A (100)-oriented surface of La₅Mg₂Pt₈O₆ (P4₂/mcm) was studied in ML-r2SCAN, where its surface energy per unit area equals 1.13 J m⁻².
Within ML-r2SCAN, Ca₃CdMgAs₂S₂ (R3m) is found to have a formation enthalpy of -1.57 eV/atom.
Within ML-r²SCAN+rVV10, tetragonal Ba₂ZnN₂ (110) covered by orthorhombic TiSi (001) (remark: this method failed a lab check) is found to have a work of separation of 1.71 J m⁻².
RbZnNpS₃ (Cmcm) was studied in ML-r²SCAN and r²SCAN+rVV10, where its ion-clamped dielectric constant equals 5.11.
A (100)-oriented surface of MgCu₄Fe (Cmmm) was studied in ML-r2SCAN, where its E_vac − E_F equals 4.34 eV.
NaAl₃Te₅ (C2/m) was studied in ML-r²SCAN+rVV10, where its formation enthalpy equals -0.63 eV/atom.
Within ML-r²SCAN+rVV10, CsRb₂TlCl₄ (P2/m) is found to have an effective mass (holes) of 4.3 m0.
Within ML-r2SCAN, HfW2Au2 (I4/mmm) is found to have an estimated E_gap of 0.00 eV.